monoclinic C12H6Cl4 (C2/c) | ML-r²SCAN+rVV10 | effective mass of electrons: 3.4 m0
rhombohedral Al2SiO5 (R32) | ML-DFT-r2SCAN | effective mass of electrons: 0.46 m0
MgIrCrO4 (Imma) | ML-DFT-r2SCAN | effective mass of electrons: 1.14 m0
rhombohedral K6Sb2Se2S3O3 (R3m) | ML-r²SCAN+rVV10 | effective mass of electrons: 0.58 m0
cubic TlDy3O6 (Ia-3), carriers: electrons | ML-HSE06 with spin-orbit coupling where it matters, over all directions | effective mass of electrons: 0.45 m0
C10H2Ag4O8 (P21/c) | ML-r²SCAN+rVV10 | effective mass of electrons: 3.2 m0
Fr2LiMgAlAs4 (P2/c) | ML-r²SCAN+rVV10 | effective mass of electrons: 0.57 m0
monoclinic KCrP2O7 (P2_1/c) | ML-r²SCAN+U | effective mass of electrons: 6.1 m0
triclinic Sc3GaMoO9 (P1) | ML-r²SCAN+rVV10, without spin-orbit coupling, over all directions | effective mass of electrons: 4.7 m0
GeO (Pnma) | ML-r²SCAN+rVV10 | effective mass of electrons: 0.46 m0
orthorhombic Eu2(SiO3)2(Si2O4)·2H2O (Amm2) | ML-DFT-r2SCAN | effective mass of electrons: 0.50 m0
YUSb2O8 (P42/mbc) | ML-r²SCAN+rVV10 | effective mass of electrons: 4.9 m0
KLiTlF5 (C2/c) | ML-DFT-r2SCAN | effective mass of electrons: 0.91 m0
Cs11Tl6Cl29 (C2/m) | ML-r²SCAN+rVV10 | effective mass of electrons: 0.77 m0
monoclinic K2NpS3 (C2/m) | ML-r²SCAN+rVV10, without spin-orbit coupling, over all directions | effective mass of electrons: 13.9 m0
CrO(TeO4) (P-1) | ML-DFT-r2SCAN | effective mass of electrons: 2.25 m0
triclinic C9H6O7Sr (P-1) | ML-r²SCAN+rVV10 | effective mass of electrons: 6.1 m0
NaZr2(PO4)3 (C2/c) | ML-DFT-r2SCAN | effective mass of electrons: 7.7 m0
rhombohedral ordered K0.25Rb0.5Na0.25ReO4 (R-3m) | ML-DFT-r2SCAN | effective mass of electrons: 9.3 m0
triclinic TlCdW2Cl8 (P1) | ML-r²SCAN+U+rVV10 | effective mass of electrons: 7.3 m0
Sr4Bi4Fe3AlO16 (P1) | ML-r²SCAN, over all directions | effective mass of electrons: 2.9 m0
C8H9NO4Te (P-1) | ML-r²SCAN+rVV10 | effective mass of electrons: 3.7 m0
V4Rh5Bi5 (I-4) | ML-DFT-r2SCAN | effective mass of electrons: 1.26 m0
triclinic YMnCuSnHg3O9 (P-1) | ML-r²SCAN+U | effective mass of electrons: 2.72 m0